# Values estimated by a neural network for possibly hypothetical materials

ML-r²SCAN gives AgYBaSe3 (space group Cmcm, no. 63) a bulk modulus of 47.1 GPa. ML-r²SCAN predicts that HfPt2Ga2 (space group Cc) has a bulk modulus of 167 GPa. ML-r²SCAN predicts that MgAlGd2 (space group Amm2, no. 38) has a bulk modulus of 48.8 GPa. ML-r²SCAN predicts that GaLaGe2 (space group P4/mmm, no. 123) has a bulk modulus of 69 GPa. ML-r²SCAN+rVV10 gives PtBrO4·3H2O (space group P63mc, no. 186) a bulk modulus of 42.6 GPa. ML-r²SCAN gives TaV2InC7 (space group R3m) a bulk modulus of 186 GPa. ML-r²SCAN predicts that CaLa5In3 (space group P-62m) has a bulk modulus of 39.5 GPa. ML-r²SCAN gives Sn15Au16S17 (space group R3, no. 146) a bulk modulus of 50.6 GPa. ML-r²SCAN+rVV10 predicts that Zr2RaSb4 (space group I4/mmm, no. 139) has a bulk modulus of 59 GPa. ML-r²SCAN gives MoPaSc2O8 (space group P222, no. 16) a bulk modulus of 187 GPa. ML-LDA gives SiAl2 (space group Fm-3m, no. 225) a bulk modulus of 88 GPa. ML-r²SCAN+U gives VCrCuO4 (space group Cmcm, no. 63) a bulk modulus of 169 GPa. ML-r²SCAN+U predicts that MnSb2SiO6 (space group P-1, no. 2) has a bulk modulus of 28.0 GPa. ML-r²SCAN gives RuVP (space group P-62m, no. 189) a bulk modulus of 224 GPa. ML-r²SCAN gives Li2Sr2Cu3Zn12 (space group R-3m) a bulk modulus of 70 GPa. ML-r²SCAN predicts that LaMoO4F (space group P21/c) has a bulk modulus of 71 GPa. ML-r²SCAN+rVV10 gives NiBa2C4 (space group P3m1, no. 156) a bulk modulus of 64 GPa. ML-r²SCAN+rVV10 gives InCsBr2 (space group R-3m, no. 166) a bulk modulus of 16.1 GPa. ML-r²SCAN predicts that SrScPdZn (space group P4mm) has a bulk modulus of 53 GPa. ML-r²SCAN predicts that Cu6MnMg (space group Fm-3m, no. 225) has a bulk modulus of 123 GPa. ML-r²SCAN gives CuCo (space group P63/mmc, no. 194) a bulk modulus of 184 GPa. ML-r²SCAN predicts that SrYMgSbO6 (space group P21) has a bulk modulus of 150 GPa. ML-r²SCAN+rVV10 predicts that SnK2P2S6 (space group P-3, no. 147) has a bulk modulus of 27.7 GPa. ML-r²SCAN gives Hf8N7 (space group Fm-3m, no. 225) a bulk modulus of 257 GPa.